Learned estimates of DFT results for possibly hypothetical materials:

ML-r2SCAN run on cubic AlMn2Mg in Fm-3m finished: spectral reflectance R(λ) at 550 nm = 50.2 %
ML-r2SCAN run on monoclinic AlCo4Nb in C2/m finished: spectral reflectance R(λ) at 550 nm = 54.1 %
ML-r2SCAN run on tetragonal AlRh5Sc4 in P4/mmm finished: spectral reflectance R(λ) at 550 nm = 44.8 %
ML-r2SCAN run on orthorhombic Sn2InPd2RhBa3 in Amm2 finished: spectral reflectance R(λ) at 550 nm = 44.1 %
ML-r2SCAN run on monoclinic La8Zn3Ni2Ge2Rh2 in C2/m finished: spectral reflectance R(λ) at 550 nm = 50.8 %
ML-r2SCAN+rVV10 run on rhombohedral Sb4N3 in R-3m finished: spectral reflectance R(λ) at 550 nm = 43.7 %
ML-r2SCAN run on tetragonal MoZr4C4 in I4/m finished: spectral reflectance R(λ) at 550 nm = 45.5 %
ML-r2SCAN run on hexagonal In3Nb2Hf2 in P6/mmm finished: spectral reflectance R(λ) at 550 nm = 54.5 %
ML-r2SCAN run on MoPd9Cu2 in P4/mmm finished: spectral reflectance R(λ) at 550 nm = 68.6 %
ML-r2SCAN run on La4Zn3In in R-3m finished: spectral reflectance R(λ) at 550 nm = 60.5 %
ML-r2SCAN run on rhombohedral ordered Sr0.75Ca0.25Cd2 in R3m finished: spectral reflectance R(λ) at 550 nm = 74.3 %
ML-r2SCAN run on tetragonal Mn2Sc2Ba in I4/mmm finished: spectral reflectance R(λ) at 550 nm = 47.2 %